Estimated by a model fitted to DFT

At the estimated HSE06 level, the B_Zr substitutional defect in the first coordination shell of one B atom in place of a host Si atom in zircon, ZrSiO4 (remark: shallow levels aren't counted) shows a location of ε(+1/0) above the valence band edge of 0.69 eV.

At the surrogate HSE06 level, a Re atom occupying a Hf site next to interstitial Be in monoclinic HfO2 shows a stabilization energy of the pair in Re_Hf(-2) + Be_i(-1) → Re_Hf–Be_i(-3) of 1.04 eV.

At the estimated HSE06 level, the B_La-C_La pair in rhombohedral LaAlO3 (R-3c) (remark: shallow levels aren't counted) shows a +4/+3 thermodynamic level (from VBM) of 0.12 eV.

At the ML-HSE06 level, substitutional Hf on the Al sublattice next to a Co atom at an interstitial site in wurtzite AlN (remark: shallow levels aren't counted) shows a E(0/-1) − E_VBM of 5.11 eV.

According to ML-HSE06, the nearest-neighbour configuration of K occupying one Ga site and Na on the Ga sublattice in InGaZnO4 (P2/m) (an ordered alloy) (remark: shallow levels aren't counted) has a transition level above valence band (0/-2) of 1.31 eV.

According to ML-predicted HSE06, a missing Sb atom beside substitutional O on the Sb sublattice in cubic GaSb has a binding energy when E_F lies at the valence band's top of 0.39 eV.

According to ML-predicted HSE06, C in place of one O atom paired with a Nb_Al substitution in θ-Al2O3 has a binding energy for C_O(+3) + Nb_Al(+2) → C_O–Nb_Al(+5) of -2.01 eV.

At the estimated HSE06 level, the Li_i defect next to the K interstitial in β-Si3N4 shows a binding energy with the Fermi level at the conduction band's bottom of 0.21 eV.

At the ML-predicted HSE06 level, the nearest-neighbour pair of one Hf atom in place of a host B atom and a single N vacancy in hexagonal BN (remark: shallow levels aren't counted) shows a 0/-1 charge-state transition energy above the VBM of 4.51 eV.

At the ML-predicted HSE06 level, the Ga_Sc-S_O pair in cubic Sc2O3 (Ia-3) shows a binding energy of the +4 complex of 1.35 eV.

At the estimated HSE06 level, the Fe_In-Si_In complex in zinc-blende InP (remark: shallow levels aren't counted) shows a +1/0 thermodynamic level (from VBM) of 0.42 eV.

At the surrogate HSE06 level, Si on In's site next to interstitial Ni in bixbyite In2O3 (remark: shallow levels aren't counted) shows a location of ε(+3/+2) above the valence band edge of 1.83 eV.

At the surrogate HSE06 level, an extra Na atom between lattice sites in the first coordination shell of a single Li interstitial in quartz (SiO2) (P3221) (remark: shallow levels aren't counted) shows a thermodynamic +2/0 level above the valence band of 5.12 eV.

At the ML-estimated HSE06 level, a nearest-neighbor pair of a Ni atom at an interstitial site and a Mn_i interstitial in rock-salt MgO (remark: shallow levels aren't counted) shows a +3/+2 thermodynamic level below the CBM of 3.91 eV.

At the ML-estimated HSE06 level, Hf replacing a La atom paired with a N interstitial in hexagonal La2O3 (P-3m1) (remark: shallow levels aren't counted) shows a ε(0/-1) above the valence band maximum of 4.89 eV.

According to estimated r2SCAN, Mn on interstitial sites in the +2 charge state in HfSiO4 (zircon-type) has a migration barrier of 0.33 eV.

At the ML-HSE06 level, substitutional Cl on the S site next to Ga at a site normally held by S in zinc-blende ZnS shows a binding energy for Cl_S(+1) + Ga_S(0) → Cl_S–Ga_S(+1) of 0.27 eV.

At the surrogate r2SCAN level, Sn(i) carrying total charge +2 in AlAs (F-43m) (zinc-blende) shows an activation energy for migration of 1.41 eV.

According to ML-HSE06, the W_Ga substitutional defect directly beside a single F atom replacing As in zinc-blende GaAs (F-43m) has a neutral binding energy of 1.4 eV.

According to ML-estimated HSE06, Sc on W's site next to interstitial K in 2H-WS2 has a Fermi-level-dependent binding energy at the conduction band's bottom of 0.98 eV.

According to surrogate HSE06, chlorine at an oxygen site paired with gallium substituting for germanium in rutile GeO2 has a defect-pair binding energy for Cl_O(+1) + Ga_Ge(-1) → Cl_O–Ga_Ge(0) of 0.7 eV.

According to ML-estimated HSE06, the Mn interstitial and N at a site normally held by S on neighbouring sites in bulk 2H-MoS2 (remark: shallow levels aren't counted) has a thermodynamic charge transition level (+1/0) from the valence band of 1.26 eV.

According to surrogate HSE06, the Cu_i-Cu_i pair in diamond has a binding energy evaluated at the valence band's top of -0.83 eV.

According to ML-predicted HSE06, the La_Ga-Li_Ga complex in β-Ga2O3 (remark: shallow levels aren't counted) has a transition level above valence band (-1/-2) of 1.92 eV.